Estimates, from a fitted model

Columns: ML-estimated longitudinal sound velocity [km·s⁻¹]; ML-estimated polycrystalline Young's modulus [GPa]; ML-estimated melting temperature [K]; ML-estimated thermal conductivity [W/(m K)]
Cr2C: 7.2 330 1942 10
LuCo0.01Ni0.99Sb: 4.5 150 1772 4.1
RbGe15: 4.2 79 832 12
K3Zn4SiAs2P3: 4.5 63 1261 1.9
Zn2TeO4: 4.1 63 1177 1.5
Zn2TiH2O5 (No. 44): 5.6 77 1145 2.4
AlAs0.9Sb0.1: 5.7 100 1736 25
ZnMnN2Sb2: 4.5 90 1032 5.9
Cs6MnCl8: 2.7 20 845 0.63
NbGaAg: 5.1 180 1481 11
SiMo3C4: 7.6 300 2251 24
Fe2(CO3)3: 6.1 90 969 6.5
YTi3CN: 7.8 260 2312 16
Ti5Ga1.07Ge1.93: 6.3 190 1930 6.8
HfSbRh (F-43m): 4.6 180 2033 10
BaV7CoAu2: 4.6 140 1510 4.4
YbFe2: 4.1 110 1359 14
Ag2S0.9Se0.1: 3.1 28 1040 0.27
Mg1.92Cd0.08Si0.49Sn0.5Bi0.01: 5.7 90 1123 2.7
Be2SnGeSb4: 4.3 80 958 9
Be1.7Pb0.3SiO4: 7.9 200 1676 5.7
BSbSe3: 2.7 28 762 1.4
Bi2Pt0.98Rh0.02: 3.2 90 1020 15
Na3SmZrBr6Cl4: 2.8 21 786 0.53